Approximate values: calculated results with some random noise added.

Approximate r2SCAN+rVV10 with HSE06 band edges | a vertical gallium telluride/bismuth telluroiodide heterostructure of monolayers | conduction-band offset (GaTe minus BiTeI) | 1.58 eV
The approximate r2SCAN functional places the energy change on moving the impurity from the interior of GaAs to the interior of Al0.25Ga0.75As for Fe_Al or Fe_Ga at the Al0.25Ga0.75As/GaAs(001) interface (1.56×10¹⁴/cm²) at -0.04 eV.
Approximate PBE0 puts the pair binding energy for (F(O)-Sb(Ge))^{••} formed from F(O)^{•} + Sb(Ge)^{•} (isolated defects minus complex) for a Sb dopant on a Ge site paired with a F dopant on an O site in rutile GeO2 at about -0.42 eV.
When F-43m CdSe(100) on I-42m Cu2ZnSiTe4(001) is treated with approximate r2SCAN+rVV10 with HSE06 band edges, the conduction-band offset (CdSe minus Cu2ZnSiTe4) is about 0.16 eV.
Approximate HSE06 | the In0.5Al0.5As-on-InP(001) heterointerface | valence-band offset (In0.5Al0.5As minus InP) | 0.1 eV
The approximate r2SCAN+rVV10 with HSE06 band edges value of the valence-band offset (CaI2 minus AlAs) for the P-3m1 calcium iodide (0001)/F-43m aluminum arsenide (110) heterojunction is about -1.3 eV.
Applied to Cd2SeTe(110) with a ruthenium dioxide overlayer (remark: this method failed a lab check: a barrier's change between two contacts on one III–V crystal; this method failed a lab check: a barrier's change between two nitrides or other such compounds on Si or Ge), approximate r2SCAN with HSE06 band edges gives the p-type barrier height as 0.8 eV.
For the silver(001)/lithium tantalate (10−10) interface (remark: this method failed a lab check: a work of adhesion's change between two substrates), the W_sep expected from approximate r2SCAN+rVV10 is about 1.32 J/m2.
The approximate HSE06 + SOC impurity segregation energy from the bulk for In for Si in plane 4 (site 8, with 4 Si as neighbours) at a contact of amorphous Ti0.50Si0.50 on Si, wide sample 9 is -0.72 eV.
For crystalline Nb3TaN4 on amorphous Al2O3 with 2 O/nm² between them (remark: a learned potential made the glass), approximate r2SCAN gives the unrelaxed work of adhesion as about 2.82 J/m2.
When the In0.5Al0.5As0.875P0.125–AlSb0.5625P0.4375 heterointerface, strained to InP (001) is treated with approximate HSE06 + SOC, the valence-band offset (In0.5Al0.5As0.875P0.125 minus AlP0.4375Sb0.5625) is -0.46 eV.
The table lists the approximate r2SCAN free energy of grain boundary segregation for fluorine in hexagonal close-packed cobalt at 550 K as -0.39 eV.
Method: approximate HSE06; property: (2+/0) charge transition level above the VBM; structure: interstitial O paired with interstitial O in A-type La2O3; value: 1.23 eV.
With the approximate r2SCAN+rVV10 with HSE06 band edges functional, the conduction-band offset (KPrS2 minus InGaAs2) for the R-3m KPrS2(10-14)/P-4m2 InGaAs2(100) [zincblende (110)] heterojunction (remark: 4f levels left out) works out to 0.9 eV.
Our approximate HSE06 estimate of the pair binding energy for neutral defects (isolated defects minus complex) for an O dopant on an As site paired with a B dopant on a Ga site in zinc-blende GaAs (F-43m) is about 0.06 eV.
